A fitted model's guesses for materials that may not exist (not simulated directly).

formula	symmetry	system	method	result
LaV3Fe4B5	P-6, no. 174	-	ML-r²SCAN	plasma frequency 1.70 eV
amorphous Ge57Ga11Se32	-	-	an ML model of a learned potential	mass density (ρ) 4.79 g cm⁻³
FrKSi7Se2S	Ccc2, no. 37	at 300 K	ML-r²SCAN+rVV10	isotopically pure lattice thermal conductivity 3.3 W m⁻¹ K⁻¹
film of Rh (001) on BaO-terminated BaTiO3 (001) (cubic perovskite structure)	-	-	ML-r²SCAN+rVV10 with HSE06 band edges	n-type Schottky barrier 1.50 eV